Estimates from a network trained on simulations for known or invented materials (not calculations).

tetragonal In$_4$Pt$_3$Rh$_9$ [P4/mbm] was studied in ML-r²SCAN, where its plasma frequency equals 3.4 eV. Within ML-r²SCAN, orthorhombic ScCu$_3$ [Pmmn] is found to have a plasma frequency of 4.7 eV. K2LiIr2O6 [C2/m] was studied in ML-r²SCAN, where its plasma frequency equals 0.9 eV. hexagonal Cr$_4$InGeN$_2$ [P$\bar{6}$m2] was studied in ML-r²SCAN, where its plasma frequency equals 2.3 eV. Sc2Ni3IrGe4 [P-4m2] was studied in ML-r²SCAN, where its plasma frequency equals 4.1 eV. orthorhombic Ti$_3$TaAl$_8$ [Imm2] was studied in ML-r²SCAN, where its plasma frequency equals 3.1 eV. trigonal Cu$_2$Sn$_2$Ge$_3$Pd$_6$Au$_6$ [P$\bar{3}$] was studied in ML-r²SCAN, where its plasma frequency equals 4.7 eV. orthorhombic Ba$_3$SnBi$_2$ [Cmcm] was studied in ML-r²SCAN+rVV10, where its plasma frequency equals 1.2 eV. orthorhombic Ca$_2$RuIrSn$_4$ [Amm2] was studied in ML-r²SCAN, where its plasma frequency equals 3.9 eV. hexagonal Ti$_3$AsN$_2$ [P6$_3$/mmc] was studied in ML-r²SCAN, where its plasma frequency equals 4.3 eV. Within ML-r²SCAN, orthorhombic Hf$_4$Fe$_3$Rh [Pmmm] is found to have a plasma frequency of 4.0 eV. Within ML-r²SCAN, cubic TiFe$_4$Sn [F$\bar{4}$3m] is found to have a plasma frequency of 2.4 eV. Within ML-r²SCAN, orthorhombic TiSn$_4$Al [Cmmm] is found to have a plasma frequency of 4.5 eV. Within ML-r²SCAN, orthorhombic Sc$_3$TaN$_2$ [Cmcm] is found to have a plasma frequency of 3.2 eV. monoclinic La$_2$CuSi$_2$ [C2/m] was studied in ML-r²SCAN, where its plasma frequency equals 1.9 eV. Y3Zn3Pd [Cmcm] was studied in ML-r²SCAN, where its plasma frequency equals 2.9 eV.